Surrogate-model predictions for possibly hypothetical materials (not simulated directly)

Q: What does ML-r²SCAN+rVV10 give for Co(0001) on MoO2(100) (tugarinovite structure) (remark: this method failed a lab check)?
A: The work of separation is 1.9 J/m².

Q: What does ML-HSE06 + spin-orbit coupling give for ZnS0.1875Se0.8125/Zn0.75Mg0.25Se on Si0.5Ge0.5(001) (remark: this method failed a lab check)?
A: The hole barrier from the first layer into the second is 0.1 eV.

Task: estimate the ML-DFT-r2SCAN result for a-Si-Mg-Al-O (cation ratio Si:Mg:Al = 88:6:6) (remark: a learned potential made the glass).
Answer: static dielectric constant 4.2

Task: estimate the ML-r²SCAN+rVV10 result for TiSi2(010) (Cmcm) grown on tetragonal TiH2(101) (remark: this method failed a lab check).
Answer: work of separation 2.6 J/m²